Estimated by a model fitted to DFT

Within ML-estimated HSE06, the 1NN complex of the As_O substitutional defect with F substituting for O in HfO2 in Pca21 is found to have a neutral complex dissociation energy of 3.61 eV.
Within estimated HSE06, the 1NN complex of the Sn-on-Ge substitution with the Si_Ge substitutional defect in germanium is found to have a complex binding energy with E_F at the conduction band's bottom of 0.01 eV.